compound & space group & theory & formation energy per atom [eV atom⁻¹] \\
\hline
Ca$_{2}$Mg$_{2}$Sb$_{2}$Te & R$\bar{3}$m & ML-r²SCAN+rVV10 & -1.19 \\